formula  space group  case  functional  remark  E(0/-) - E_VBM [eV]
Ag3CsS2  C2/m, No. 12  Cs vacancy  ML-r2SCAN+rVV10 with HSE06 band edges  further charges may be stable  0.03
ordered Ga0.125Al0.875N  Cm, No. 8  C on the N site  ML-r2SCAN with HSE06 band edges  further charges may be stable  1.81
ZnHoCsTe3  Cmcm, No. 63  Mg on the Ho site  ML-DFT-HSE06  further charges may be stable; 4f levels left out  0.19
Cd2HgSi2O7  Pmn21, No. 31  N on the O site  ML-DD-RSH-CAM  further charges may be stable  3.07
GeSe2  I-42d, No. 122  Sb on the Ge site  ML-r2SCAN+rVV10 with HSE06 band edges  further charges may be stable  1.23
AlN  P63mc, No. 186  Mg on the Al site  ML-DD-RSH-CAM  further charges may be stable  1.44
V7AgCa12O32  P1, No. 1  vanadium vacancy  ML-r2SCAN with HSE06 band edges  further charges may be stable  1.56
Nb5Cu9Te5Au6Se15  Pbam  Se on Nb's site  ML-r2SCAN+rVV10 with HSE06 band edges  further charges may be stable  0.62
CuY3GeSe7  P63, No. 173  Ru on the Cu site  ML-DFT-HSE06  further charges may be stable  1.75
ZnCu2SiSe4  Pmn21, No. 31  Cu vacancy  ML-DFT-HSE06  further charges may be stable  0.06
CuC3N2H6S  P-1, No. 2  H vacancy  ML-DFT-HSE06  further charges may be stable  3.22
Cd2BeMgTe2Se2  R3c, No. 161  As on the Se site  ML-DFT-HSE06  further charges may be stable  0.35
ZnBe3Se4  P-43m  I on Se's site  ML-DFT-HSE06  further charges may be stable  3.42
Ag2CdGeSe2S2  C2  Ag vacancy  ML-r2SCAN with HSE06 band edges  further charges may be stable  0.07
ZnP2O6  C2/c, No. 15  Rh on the Zn site  ML-r2SCAN with HSE06 band edges  further charges may be stable  5.67
InSe  R-3m, No. 166  Se vacancy  ML-DD-RSH-CAM  further charges may be stable  1.38
Ca2SiO4  I4/mmm, No. 139  Li on the Ca site  ML-DD-RSH-CAM  further charges may be stable  1.67
BaAl2As4O14  P-1, No. 2  Ge on the Al site  ML-r2SCAN with HSE06 band edges  further charges may be stable  4.24
BaTe  Fm-3m, No. 225  Ca on the Ba site  ML-r2SCAN+rVV10 with HSE06 band edges  further charges may be stable  2.66
Al2O3  C2/m, No. 12  Mn on the Al site  ML-r2SCAN with HSE06 band edges  further charges may be stable  3.87
BaHfP2O8  C2/m, No. 12  K on the Ba site  ML-DFT-HSE06  further charges may be stable  0.64
ZnO  P63mc, No. 186  Fe on the Zn site  ML-DD-RSH-CAM  further charges may be stable  4.77
YBO2Se  Cmc21, No. 36  Be on the B site  ML-DFT-HSE06  further charges may be stable  0.15
MgP2  P21/c, No. 14  As on the P site  ML-r2SCAN with HSE06 band edges  further charges may be stable  1.97